# Estimates from a network trained on simulations for materials that may not exist (not first-principles results)

According to ML-r2SCAN+U, tetragonal V8InS14Br44F in P4_2/mnm has a saturation magnetization of 0.011 T. According to ML-r2SCAN shifted to the HSE06 gap, orthorhombic La2Pd2O7 in Cmc2_1 has an absorption threshold for vertical transitions at α = 10 μm⁻¹ of 2.49 eV.